Compound & Space group & Theory & Integrated intensity of the strongest infrared absorption band [km/mol] \\
\hline
Na6Be8S11 & P-1 & ML-r2SCAN meta-GGA & 1524 \\